These calculated values have been blurred a little, so none is exact.

Approximate DFT (r2SCAN) energy for Si-site substitution in the third atomic layer of Si with respect to the main interfacial site for a substitutional Sn impurity (Ge or Si site) at the Ge-on-Si(001) interface (1.69×10¹⁴ per cm²): about 0.0 eV.
The energy at the Ga site in bulk Al0.5Ga0.5As relative to the main interface site for substitutional Si on the Al or Ga site at the Al0.5Ga0.5As/GaAs(001) heterointerface (1.56×10¹⁴ per cm²), according to approximate hybrid DFT (HSE06), is about 0.05 eV.
Note on tellurium replacing germanium or silicon at the interface between the Ge layer and the Si0.25Ge0.75(001) substrate (1.59×10¹⁴ per cm²) (remark: the alloy is an ordered stand-in): E_rel (replacing Si, Si0.25Ge0.75 atomic layer 3, ref. main interface site) with approximate DFT (r2SCAN) is 0.03 eV.
The approximate hybrid DFT (HSE06) energy at the As site in bulk In0.5Al0.5As relative to the main interface site for the In0.5Al0.5As/In0.5Ga0.5As(001) heterostructure with an interfacial As atom replaced by Te (1.44×10¹⁴ per cm²) is about 0.3 eV.
We report the approximate DFT (r2SCAN) energy for Si-site substitution in the third atomic layer of Si with respect to the main interfacial site for substitutional S on Ge or Si sites at the Si0.5Ge0.5/Si(110) interface (1.19×10¹⁴ per cm²) (remark: the alloy is an ordered stand-in) as about 0.1 eV.
With exchange and correlation described by approximate hybrid DFT (HSE06), the E(Si site, 1st atomic layer of Si) − E(main interface site) for substitutional C on Ge or Si sites at the Si0.75Ge0.25/Si(110) interface (1.19×10¹⁴ per cm²) (remark: the alloy is an ordered stand-in) is -0.01 eV.
Approximate hybrid DFT (HSE06) | substitutional B on the Al or Ga site at the Al0.25Ga0.75As/GaAs(001) heterointerface (1.56×10¹⁴ per cm²) | E_rel (replacing Ga, GaAs atomic layer 3, ref. main interface site) | 0.0 eV
For the energy at the Al site in bulk Al0.5Ga0.5As relative to the main interface site of substitutional Mg on the Al or Ga site at the Al0.5Ga0.5As/GaAs(001) heterointerface (1.56×10¹⁴ per cm²), approximate DFT (r2SCAN) yields about 0.1 eV.
For the energy of an interstitial in bulk Ge relative to the main interface site for F_i at the Si0.5Ge0.5/Ge(001) heterointerface (1.55×10¹⁴ per cm²) (remark: the alloy is an ordered stand-in), the approximate DFT (r2SCAN) value is about 0.2 eV.
